1. RbNd2NbO6 (space group R3m), at 300 K: ML-DFT (r2SCAN) heat capacity weighted anharmonic linewidth percent of frequency 2.45
2. NaSnP (space group R3m): ML-HSE06+D3 estimated least direct gap 2.06 eV
3. MgNiPt4Zn4 (space group Pm): ML-DFT (r2SCAN) sunlight absorbed by an opaque piece 34.6 %
4. Cu3SbAs (space group R-3m): ML-r2SCAN+rVV10 permittivity at 633 nm (ε2) 11.1
5. PbClF (space group P4/nmm): ML-r2SCAN+rVV10 hole mass (in the ab plane) 1.36 m_e
6. Ba2CaO3 (space group Immm), T = 300 K: ML-DFT (r2SCAN) lattice thermal conductivity 2.51 W/(m K)
7. HfPd7Sn2 (space group I4/mmm): ML-DFT (r2SCAN) unscreened plasma energy of free electrons 4.04 eV
8. DyMg2Zn2 (space group C2/m): ML-DFT (r2SCAN) interband ε2 (1.25 eV) 26.9
9. IrMnCr2O8 (space group Cmmm): ML-r2SCAN+U spin polarisation of current 76 %
10. FeCaAs (space group F-43m): ML-DFT (r2SCAN) size of the spin polarisation at Fermi level 18.5 %
11. NaBH4 (space group Ama2): ML-DFT (r2SCAN) distance to the next valence band 0.046 eV
12. RbOsH2Cl8 (space group P-1): ML-hybrid DFT (HSE06) estimated least direct gap 2.18 eV